actinium oxide (P-3m1, no. 164)
functional: ML-DD-r²SCANH with spin-orbit coupling
excess of the least direct gap over the band gap by DD-r2SCANH: 0.202 eV

YLi2KCl6 (R3, no. 146)
functional: ML-DD-r²SCANH with spin-orbit coupling
excess of the least direct gap over the band gap by DD-r2SCANH: 0.036 eV

MgCuSiAgTe4 (P3m1, no. 156)
functional: ML-DD-r²SCANH with spin-orbit coupling
excess of the least direct gap over the band gap by DD-r2SCANH: 0.023 eV

HfSiTe4 (I41/amd, no. 141)
functional: ML-DD-r²SCANH with spin-orbit coupling
excess of the least direct gap over the band gap by DD-r2SCANH: 0.035 eV